These calculated values have been blurred a little, so none is exact.

Using approximate r²SCAN, we find that the binding energy Eb (Al_{Ga} (q = 0) + Ca_{Ga} (q = 0) -> (Al_{Ga}–Ca_{Ga}) (q = 0), positive means attraction) for an Al atom occupying a Ga lattice site next to a Ca atom occupying a Ga lattice site in wurtzite gallium mononitride (P6_3mc) is -0.2 eV.
The approximate HSE06 + SOC value of the conduction band offset (second layer relative to the first layer) for In0.6875Al0.3125Sb/InAs0.3125Sb0.6875 on InAs0.3125Sb0.6875(001) (remark: a layer has next to no gap) is about -0.41 eV.
Note that the approximate HSE06 highest transition state energy for dopant hopping for vacancy-assisted diffusion of substitutional Se on Si sites in SiC (carborundum) (F-43m, 3C, neutral, unpaired electrons: 2) (remark: In r2SCAN the search met a form with two or more host atoms on other elements' sites, 1.6 eV under the path's top) is about 0.66 eV.
Applied to a C atom occupying an O lattice site next to an O-site vacancy in alpha-quartz silicon(IV) oxide (P3_221) (remark: C_O–v_O(0) has rearranged away from the named sites; C_O–v_O(-1) has rearranged away from the named sites), approximate HSE06 gives the ε(-/0) − Ev as about 5.0 eV.
